Within ML-DFT (r2SCAN), amorphous Ca81Mg19 oxynitride with 8% N (remark: a learned potential made the glass) is found to have a static dielectric constant of 13.9.
Within ML-r2SCAN with HSE06's shift, amorphous As51Ge30Te11S8 (remark: a learned potential made the glass; this method failed a lab check) is found to have a predicted Tauc gap of 0.57 eV.
a-Al–Ge–Si–Se (27 at.% Al, 8 at.% Ge, 7 at.% Si and 58 at.% Se) was studied in ML-r2SCAN with HSE06's shift (remark: a learned potential made the glass; this method failed a lab check), where its predicted Tauc gap equals 2.21 eV.
amorphous titanium lanthanum oxide (La/(Ti+La) = 0.16) was studied in ML-DFT (r2SCAN) (remark: a learned potential made the glass), where its static dielectric constant equals 30.8.